# Learned estimates of DFT results (not first-principles results)

crystal, space group, functional, result
MgScTiPd2, "I-4m2, No. 119", ML-r²SCAN, reflectivity for light of wavelength 633 nm 53.1 %
ScSiGeBiO7, "Fd-3m, No. 227", ML-r²SCAN, Eb (electron polaron) 208 meV